Surrogate-model predictions

estimated r²SCAN+rVV10 gives hexagonal Sc5Si3 (0001) on top of rhombohedral KNdTe2 (0001) (remark: this method failed a lab check: work of separation) an ideal work of separation of 0.72 J/m².